Predictions of a model fitted to DFT for materials that may not exist (not simulated directly)

ML-DFT (r2SCAN) predicts that tetragonal CaLa12Mg2 (I4/m) has an imaginary part of the dielectric constant at a wavelength of 633 nm of 20.9.
ML-DFT (r2SCAN) predicts that hexagonal Au6Ga4La (P-6m2) has an imaginary part of the dielectric constant at a wavelength of 633 nm of 19.3.
ML-DFT (r2SCAN) predicts that BaIr2Sn2 (I4/mmm) has an imaginary part of the dielectric constant at a wavelength of 633 nm of 15.6.
ML-DFT (r2SCAN) predicts that orthorhombic CuSc2Y (Cmcm) has an imaginary part of the dielectric constant at a wavelength of 633 nm of 16.7.